Within ML-r²SCAN, MgNb2B6 in #191 is found to have an elastic stiffness C44 of 214.5 GPa.
Within ML-r²SCAN, Y12Al2GaPd9 in #216 is found to have a resistivity–mean free path product (ρλ) of 21.7 ×10⁻¹⁶ Ω m².